# Predictions of a model fitted to DFT for possibly hypothetical materials (not simulated directly)

We ran ML-RPBE on the ordered ZnTe$_{0.8}$S$_{0.2}$(120) surface (I$\bar{4}$, tetragonal) and found that its RPBE-calculated oxygen adsorption energy ΔE_O* is 1.8 eV.

When the Ti$_5$Si$_2$S$_2$(201) surface (Cmce, orthorhombic) is calculated with ML-RPBE, the RPBE-calculated hydrogen adsorption energy ΔE_H* is -0.9 eV.

We ran ML-RPBE on the Y$_7$VIn$_8$Pd$_{13}$Pt$_7$(110) surface (F$\bar{4}$3m, cubic) and found that its OH adsorption energy (RPBE) is -1.2 eV.

When the (20-1) surface of Cs3TlAu6S5 (C2/m) is calculated with ML-DFT-r2SCAN, the adsorption energy E$_{ads}$ of H at the r2SCAN level is 0.8 eV.

We ran ML-RPBE on the Ce$_3$Sc$_2$Bi$_{10}$Rh$_5$(201) surface (Pca2$_1$, orthorhombic) and found that its RPBE-calculated nitrogen adsorption energy ΔE_N* is -0.2 eV.

When the Cu$_5$Mg$_3$As(010) surface (Cmcm, orthorhombic) is calculated with ML-RPBE, the RPBE-calculated hydrogen adsorption energy ΔE_H* is -0.1 eV.

We ran an ML model of the study of adsorption in HSE06+D4 (starting from r2SCAN+rVV10's structures) on the (110) surface of Pd7S4 (P21212) and found that its ΔE$_{ads}$(COOH) at the HSE06-D4 level is -0.9 eV.

We ran an ML model of the study of adsorption in HSE06 (starting from r2SCAN's structures) on the Hf$_3$NbCo$_2$Ge$_4$Pt$_6$(10$\bar{1}$0) surface (P3, trigonal) and found that its E$_{ads}$ of HCOO (HSE06) is -2.7 eV.

When the TbCu₂Mn₃(10-10) surface (P6/mmm) is calculated with ML-DFT-r2SCAN, the adsorption energy E$_{ads}$ of O at the r2SCAN level is -2.9 eV.

When the Bi$_4$V$_2$O$_{11}$(20$\bar{1}$) surface (C2, monoclinic) is calculated with ML-DFT-r2SCAN, the adsorption energy E$_{ads}$ of H at the r2SCAN level is -0.4 eV.

When the LaLu$_2$Sc$_6$BO$_{15}$(110) surface (P$\bar{1}$, triclinic) is calculated with an ML model of the study of adsorption in HSE06 (starting from r2SCAN's structures), the ΔE_F* (HSE06) is 0.7 eV.

We ran ML-RPBE on the Bi$_2$GaTe$_4$(0001) surface (R$\bar{3}$m, rhombohedral) and found that its OH adsorption energy (RPBE) is 1.3 eV.

When the (011) surface of La2Hf3 (Cmcm) is calculated with ML-RPBE, the RPBE-calculated hydrogen adsorption energy ΔE_H* is -0.8 eV.

When the Eu$_2$Ti$_2$Mg(010) surface (Cmmm, orthorhombic) is calculated with ML-RPBE, the RPBE-calculated hydrogen adsorption energy ΔE_H* is -0.5 eV.

We ran ML-DFT-r2SCAN on the SmNi₂Ta₂(100) surface (P4/nmm) and found that its adsorption energy E$_{ads}$ of Cl at the r2SCAN level is -2.9 eV.

When the (100) surface of Pd9Al2Te (P4/mmm) is calculated with an ML model of the study of adsorption in HSE06+D4 (starting from r2SCAN's structures), the ΔE_S* (HSE06+D4) is -1.9 eV.

We ran ML-DFT-r2SCAN on the Ce$_2$GaP$_3$(10$\bar{1}$2) surface (P$\bar{3}$m1, trigonal) and found that its CO adsorption energy (r2SCAN) is -0.8 eV.

When the HoN$_2$(10$\bar{1}$) surface (C2/c, monoclinic) is calculated with ML-RPBE, the RPBE-calculated hydrogen adsorption energy ΔE_H* is 0.1 eV.

We ran an ML model of the study of adsorption in HSE06+D4 (starting from r2SCAN+rVV10's structures) on the (100) surface of GeBiSe (C2/m) and found that its ΔE_O* (HSE06+D4) is 1.2 eV.

When the Sc$_5$Si$_3$(11$\bar{2}$2) surface (P6$_3$/mcm, hexagonal) is calculated with an ML model of the study of adsorption in HSE06+D4 (starting from r2SCAN's structures), the ΔE$_{ads}$(CO) at the HSE06-D4 level is -2.9 eV.

When the Lu$_3$Mn$_3$Ga$_2$Si(11$\bar{2}$0) surface (P$\bar{6}$2m, hexagonal) is calculated with an ML model of the study of adsorption in HSE06 (starting from r2SCAN's structures), the E$_{ads}$ of OH (HSE06) is -2.4 eV.

When the Ni$_{11}$Ru$_{11}$Fe$_{20}$Te$_2$(001) surface (P$\bar{4}$m2, tetragonal) is calculated with ML-DFT-r2SCAN, the adsorption energy E$_{ads}$ of H at the r2SCAN level is 0.0 eV.

We ran an ML model of the study of adsorption in HSE06+D4 (starting from r2SCAN+rVV10's structures) on the Pt$_5$Ag$_2$(001) surface (P4/mmm, tetragonal) and found that its ΔE$_{ads}$(CO) at the HSE06-D4 level is -0.7 eV.

When the (311) surface of Pd6PtAg (Fm-3m) is calculated with ML-RPBE, the RPBE-calculated hydrogen adsorption energy ΔE_H* is -0.5 eV.